tetragonal Ga2AsP(001) [zincblende (100)] with a tetragonal TiAl(001) overlayer | ML-r²SCAN+rVV10 (remark: this method failed a lab check) | work of separation W_sep 3.34 J m⁻²